# Neural-network predictions for materials that may not exist (not first-principles results)

| formula | space group | case | theory | result |
|---|---|---|---|---|
| Hf2CuSi | P21/m | - | ML-r²SCAN | μ_0M_s 0.050 T |
| CdAgSbSe3 | P63cm | - | ML-r2SCAN with spin–orbit coupling | SOC-induced spin-splitting parameter α (conduction band) 0.2889 eV Å |
| Pb3TiO4 | I4/mcm | - | ML-r2SCAN+U | bulk modulus of elasticity 45 GPa |
| Cr3Ga2Mo | C2/m | - | ML-r²SCAN | cohesion energy 3.63 eV per atom |
| ScI3 | R-3 | at 300 K | ML-r2SCAN+rVV10 | lattice component of thermal conductivity (κl) 1.33 W m⁻¹ K⁻¹ |
| Sc4Y2Ir3 | C2/m | - | ML-r²SCAN | interband ε2 at 5 eV 9.6 |
| PrY3Bi4 | Cmmm | - | ML-r2SCAN+rVV10 | cohesive energy with SOC 4.33 eV per atom |
| CaCu2Sn3 | Cmcm | - | ML-r²SCAN | figure of merit ρ0λ 19.4 ×10⁻¹⁶ Ω m² |